Machine-learning estimates for real and hypothetical materials (not calculations):

We ran ML-r2SCAN+rVV10 on Ba-Hf-W-O glass (cation ratio Ba:Hf:W = 61:22:17) (remark: a learned potential made the glass) and found that its mean coordination of the cations is 6.21.

We ran ML-r2SCAN+rVV10 on amorphous As82P11Ge7 oxide (remark: a learned potential made the glass) and found that its mean coordination of the cations is 4.33.

When (Ti<sub>0.52</sub>Te<sub>0.48</sub>)O<sub>2</sub> glass is calculated with ML-r2SCAN+rVV10 (remark: a learned potential made the glass), the mean coordination of the cations is 4.75.

When Si-Ba-Sc-O glass (cation ratio Si:Ba:Sc = 45:32:23) is calculated with ML-r2SCAN+rVV10 (remark: a learned potential made the glass), the mean coordination of the cations is 5.54.

We ran ML-r2SCAN+rVV10 on Hf<sub>30.1</sub>Al<sub>2.9</sub>Mg<sub>3.3</sub>O<sub>55.4</sub>N<sub>8.3</sub> glass (remark: a learned potential made the glass) and found that its mean coordination of the cations is 6.00.

We ran ML-r2SCAN+rVV10 on Y-doped SiO<sub>2</sub> glass (8 cation % Y) (remark: a learned potential made the glass) and found that its mean coordination of the cations is 4.11.

We ran ML-r2SCAN+rVV10 on amorphous Si63Al32Y5 oxynitride with 46% N (remark: a learned potential made the glass) and found that its mean coordination of the cations is 4.21.

We ran ML-r2SCAN+rVV10 on amorphous Bi55Ta32W13 oxide (remark: a learned potential made the glass) and found that its mean coordination of the cations is 5.63.

When amorphous La59Lu25Zr16 oxide is calculated with ML-r2SCAN+rVV10 (remark: a learned potential made the glass), the mean coordination of the cations is 6.31.

When amorphous Ta73La22Ca5 oxynitride with 22% N is calculated with ML-r2SCAN+rVV10 (remark: a learned potential made the glass), the mean coordination of the cations is 5.95.

We ran ML-r2SCAN+rVV10 on K<sub>43.3</sub>Mg<sub>22.3</sub>O<sub>15.5</sub>N<sub>18.9</sub> glass (remark: a learned potential made the glass) and found that its mean coordination of the cations is 5.03.

We ran ML-r2SCAN+rVV10 on Hf-Al-Si-O glass (cation ratio Hf:Al:Si = 51:44:5) (remark: a learned potential made the glass) and found that its mean coordination of the cations is 5.52.